| Crystal | Symmetry | Functional | Refractive index at 589 nm (along c) |
|---|---|---|---|
| Sr2CdAs2 | Cmc21 | ML-r2SCAN+rVV10 shifted to the HSE06 gap | 3.51 |
| Rb2LiCrH6 | P-3m1 | ML-r2SCAN shifted to the HSE06 gap | 1.70 |
| Li2Mn2Mo3O12 | Pbcn | ML-r2SCAN+U shifted to the HSE06 gap | 2.03 |
| Cs2BaCdN2 | Pmc21 | ML-r2SCAN+rVV10 shifted to the HSE06 gap | 2.75 |
| Na3BN2 | P42/mnm | ML-r2SCAN shifted to the HSE06 gap | 1.86 |
| Ti2PdPtSn2 | Pm | ML-r2SCAN shifted to the HSE06 gap | 5.81 |
| Rb2ZnGeBr6 | C2/m | ML-r2SCAN+rVV10 shifted to the HSE06 gap | 2.14 |
| Ho2O2FCl | C2/m | ML-r2SCAN+rVV10 shifted to the HSE06 gap | 1.86 |
| CaPb3Se4 | P321 | ML-r2SCAN shifted to the HSE06 gap + SOC | 4.49 |
| Ca2Mg7Sn2P20 | Pnma | ML-r2SCAN shifted to the HSE06 gap | 3.41 |
| Tl3Cl2Br | Immm | ML-r2SCAN shifted to the HSE06 gap + SOC | 2.30 |
| Ba3MgBeGe2BiAs5 | I-42m | ML-r2SCAN shifted to the HSE06 gap | 3.92 |
| CsLiAg2Br4 | I-42m | ML-r2SCAN+rVV10 shifted to the HSE06 gap | 1.89 |
| Sm7MnO4Se8 | P3 | ML-r2SCAN shifted to the HSE06 gap | 2.45 |
| PbIrC2O7 | C2 | ML-r2SCAN shifted to the HSE06 gap | 2.06 |
| RaSnS3 | P63/mmc | ML-r2SCAN shifted to the HSE06 gap | 2.77 |